Estimates, from a fitted model

Columns: ML-estimated energy of formation [eV/atom]; ML-estimated Debye temperature Θ_D [K]; ML-estimated compression modulus [GPa]
ScAl2Ag: -0.43 405 91
FeH2MoO5: -1.56 337 46.5
NdCoO2.975S0.01 (Pnma): -2.58 465 174
PrOF: -4.16 385 122
Al3Cu3NiPt: -0.50 357 150
Sc2Zn (I4/mcm): -0.34 359 70
Hf3C2: -0.99 396 193
Cs3AsS4: -1.10 135 15.8
K2GeO3: -2.08 333 47.4
Si4N17: 0.06 438 24.2
Bi2F: -0.90 137 53
KIBr2: -1.09 110 10.0
CuGa: -0.13 344 106
TmMg2: -0.10 275 48.1
YTe2: -1.34 224 61
LiAg9Te5: -0.22 144 50
KV2HO6: -2.19 322 30.2
CeB3S6: -1.05 340 49.3
LiSeH: -0.73 219 14.9
SnAg8TlScTe8: -0.33 143 37.7
MnFeF6: -2.66 349 17.5
BaCl13Os2Sm: -1.44 164 17.8
KBe2F5: -3.50 374 24.8
Nb0.7488Ta0.0832B2: -0.69 814 275